Estimates from a network trained on simulations for materials that may not exist (not calculations):

Compound; Space group; System; Functional; Remark; Result
LaAu3Si2(1 1 -3); C2/m, No. 12; -; ML-r2SCAN; -; work function 4.18 eV
Mg2GaNbO6; R3, No. 146; -; ML-HSE06; -; electronic permittivity 3.95
TiB (titanium monoboride); Fm-3m, No. 225; -; ML-r2SCAN; -; mean linear thermal expansion at 300 K 5.8 ppm/K
InAlSe2; P-1, No. 2; -; ML-r2SCAN; without LO-TO splitting; top optical phonon 425 cm⁻¹
CsSbAuClO8; P4/n; -; ML-r2SCAN0; -; predicted band gap 5.01 eV
TaTi2Os2W3; P6/mmm; -; ML-r2SCAN; -; bulk modulus 272 GPa
PtAuH2; I4_1/amd, No. 141; -; ML-r2SCAN; -; shear modulus 26.1 GPa
Ge7Bi4Se13; C2/m, No. 12; neutral vacancy on the Se sublattice (V(Se)), Se-rich; ML-r2SCAN; -; defect formation energy 1.60 eV